TlPb2BiO4 (space group Pmn21); ML-r2SCAN+rVV10; conduction-band effective mass: 0.54 m_0